Machine-learning estimates, not calculations

ML-estimated r²SCAN+rVV10 gives a film of Y2C3 (100) [I-43d] on Nb (110) [Im-3m] a W_sep of 2.8 J m⁻².
ML-estimated r²SCAN+rVV10 predicts that a film of PtSn (10-10) [P63/mmc] on InOF (100) [Fddd] (remark: this method failed a lab check: work of separation) has a W_sep of 1.3 J m⁻².
ML-estimated r²SCAN+rVV10 gives a film of HfSiS (001) [P4/nmm] on SrTl (110) [Pm-3m] a W_sep of 0.8 J m⁻².
ML-estimated r²SCAN+rVV10 predicts that a film of MgTe (11-20) [P63mc] on Sr2ZnN2 (001) [I4/mmm] has a W_sep of 0.9 J m⁻².
ML-estimated r²SCAN+rVV10 gives a film of Ac (111) [Fm-3m] on Nb (100) [Im-3m] a W_sep of 2.5 J m⁻².
ML-estimated r²SCAN+rVV10 predicts that a film of LaCuO3 (11-20) [R-3c] on CaZrO3 (100) [Pnma] (remark: this method failed a lab check: work of separation) has a W_sep of 2.8 J m⁻².
ML-estimated r²SCAN+rVV10 predicts that Fm-3m Ni(100) on Pm-3m YPd3(111) has a W_sep of 3.4 J m⁻².
ML-estimated r²SCAN+rVV10 predicts that a film of GaSb (111)A [F-43m] on La2GeI2 (0001) [R-3m] has a W_sep of 0.2 J m⁻².
ML-estimated r²SCAN+rVV10 gives P-3m1 MgCl2(0001) on R-3m YOF(0001) a W_sep of 0.3 J m⁻².
ML-estimated r²SCAN+rVV10 gives TiAl (101) on top of fluorite-type ThO2 (111) (remark: this method failed a lab check: a work of adhesion's change between two substrates) a W_sep of 1.2 J m⁻².
ML-estimated r²SCAN+rVV10 predicts that a film of Sb (0001) [R-3m] on PdHg (111) [P4/mmm] has a W_sep of 1.3 J m⁻².
ML-estimated r²SCAN+rVV10 gives Pm-3m TbHg(110) on P63/mmc Hf(10-10) a W_sep of 2.9 J m⁻².
ML-estimated r²SCAN+rVV10 predicts that a film of Mo2C (010) [Pbcn] on GaN (10-10) [P63mc] (remark: this method failed a lab check: work of separation) has a W_sep of 3.2 J m⁻².
ML-estimated r²SCAN+rVV10 predicts that a film of Th (100) [Fm-3m] on FeAl6 (100) [Cmcm] has a W_sep of 2.7 J m⁻².
ML-estimated r²SCAN+rVV10 gives a film of ZrPtGe (001) [Pnma] on Ag2BaS2 (10-11) [P-3m1] (remark: this method failed a lab check: work of separation) a W_sep of 1.3 J m⁻².
ML-estimated r²SCAN+rVV10 gives Fm-3m Pb(111) on I4/mmm Dy2O2Te(101) (remark: this method failed a lab check: work of separation) a W_sep of 0.6 J m⁻².
ML-estimated r²SCAN+rVV10 predicts that Cmcm ZrSi(001) on Pa-3 PdAs2(110) has a W_sep of 2.1 J m⁻².
ML-estimated r²SCAN+rVV10 gives a film of Ir (100) [Fm-3m] on Ho (0001) [P63/mmc] a W_sep of 5.4 J m⁻².
ML-estimated r²SCAN+rVV10 gives R-3c AlF3(01-12) on R-3c TeO3(01-12) a W_sep of 2.5 J m⁻².
ML-estimated r²SCAN+rVV10 predicts that a film of Ta3S2 (010) [Aem2] on BiOF (001) [P4/nmm] (remark: this method failed a lab check: work of separation) has a W_sep of 0.3 J m⁻².
ML-estimated r²SCAN+rVV10 gives a film of SrO (100) [Fm-3m] on BaF2 (111) [Fm-3m] a W_sep of 0.6 J m⁻².
ML-estimated r²SCAN+rVV10 predicts that a film of Mo5Ge3 (100) [I4/mcm] on SiO2 (01-11) [P3221] (remark: this method failed a lab check: work of separation) has a W_sep of 1.7 J m⁻².
ML-estimated r²SCAN+rVV10 predicts that Fm-3m Ca(110) on P63/mmc AgCoO2(10-10) (remark: this method failed a lab check: work of separation) has a W_sep of 3 J m⁻².
ML-estimated r²SCAN+rVV10 predicts that P63/mmc Tl(0001) on P4/mmm BaNb4O6(001) has a W_sep of 0.9 J m⁻².